Machine-learning estimates, not calculations

At the surrogate r2SCAN+rVV10 level, pyrite-type PdAs2(100) on a cubic LaSe(100) substrate shows a work of separation of 2.07 J/m^2.

According to surrogate r2SCAN+rVV10, Cmcm HfGe2(010) on Pm-3m ScF3(100) (remark: this method failed a lab check: work of separation) has a work of separation of 0.87 J/m^2.

At the surrogate r2SCAN+rVV10 level, I4/mcm W5Si3(100) on P63/m Nb3S4(10-10) shows a work of separation of 2.13 J/m^2.

At the surrogate r2SCAN+rVV10 level, trigonal Sb2Te(0001) on a CsCl-type TiTc(110) substrate shows a work of separation of 2.38 J/m^2.

At the surrogate r2SCAN+rVV10 level, tetragonal Cr5B3(001) on a cubic Laves phase MgCu2(100) substrate shows a work of separation of 3.83 J/m^2.

At the surrogate r2SCAN+rVV10 level, B2 LiTl(110) on a D8m W5Si3(110) substrate shows a work of separation of 2.18 J/m^2.

According to surrogate r2SCAN+rVV10, tetragonal ZrH2(101) on a tetragonal WSi2(101) substrate has a work of separation of 2.62 J/m^2.

According to surrogate r2SCAN+rVV10, rhombohedral Ti5Al2C3(0001) on a rhombohedral HgIn(10-14) substrate has a work of separation of 2.78 J/m^2.